A fitted model's guesses for real and hypothetical materials.

crystal, symmetry, case, functional, remark, result
Mg2ZnTe3, No. 9, "F(Te), growth conditions giving the lowest defect formation energy", ML-r2SCAN+rVV10 with HSE06 band edges, further charges may be stable, defect formation energy with EF halfway between the VBM and CBM 1.85 eV
a-SiO2/a-HfO2 interface with Dy–W oxide interlayer (cation ratio 50:50), -, -, ML-r2SCAN, a learned potential made the glass; this method failed a lab check; the HfO2 is largely crystalline, shift in threshold voltage -0.214 V
junction between YSc0.25In0.75O3 and BaTiO3 on LaScO3(001), -, -, an ML model of a dielectric-dependent hybrid with spin–orbit coupling, this method failed a lab check, valence band offset Ev(YSc0.25In0.75O3) − Ev(BaTiO3) -0.31 eV
LuSi4Bi3N4O8, No. 5, "O(N), growth conditions giving the lowest defect formation energy", ML-r2SCAN with HSE06 band edges, further charges may be stable, defect formation energy with EF halfway between the VBM and CBM 0.26 eV
Ho2ScTiMo2F18, P-1, at 300 K, ML-r2SCAN+U, -, isotopically pure κph 1.84 W/m·K
a-Si23.8W7.1O69, -, -, ML-r2SCAN+rVV10, a learned potential made the glass, tensile modulus 52.2 GPa
CaPu3InGa7, No. 20, -, ML-r2SCAN, -, estimated bandgap 0.00 eV
1L PtTe2/ZrSiSe interface, -, -, ML-r2SCAN+rVV10 with HSE06 band edges, this method failed a lab check, barrier height ΦBn 0.92 eV
trigonal Si3N4(10-10) deposited on tetragonal Zn3P2(001), -, -, ML-r2SCAN+rVV10 with HSE06 band edges, -, valence band offset Ev(Si3N4) − Ev(Zn3P2) -2.06 eV
Ag3TaS4(1 1 0), No. 215, -, ML-r2SCAN+rVV10, -, surface energy σ 0.57 J/m2
Fr2Pt3S4, Fmmm, Fr on S's site, ML-r2SCAN+rVV10 with HSE06 band edges, further charges may be stable, (0/−1) acceptor level above the valence band 1.36 eV
La2Y4Ti4Mn3Ga8Ni3, No. 99, -, ML-r2SCAN, -, estimated bandgap 0.00 eV